Estimates from a network trained on simulations for possibly hypothetical materials.

We ran ML-HSE06+SOC on the GaP/In$_{0.5}$Al$_{0.5}$P heterojunction, coherently strained to (001)-oriented AlP (remark: this method failed a lab check) and found that its VBO (first layer relative to the second layer) is 0.14 eV.
We ran ML-PBEsol+SOC on Nb3Pd2 [I4/mmm] and found that its electron-phonon resistivity at 300 K is 20.7 μΩ cm.
We ran ML-r2SCAN on Ag$_{4}$CdGe$_{2}$S$_{7}$ [Cc] and found that its average LTC at 300 K excluding isotope scattering, from r2SCAN Boltzmann transport calculations is 0.34 W/mK.
When substitutional nitrogen on the oxygen site in Hf$_{2}$TiO$_{6}$ [P2$_{1}$] is calculated with ML-r²SCAN+rVV10 with HSE06 band edges (remark: further charges may be stable), the acceptor level (0/-) above E$_{v}$ is 1.93 eV.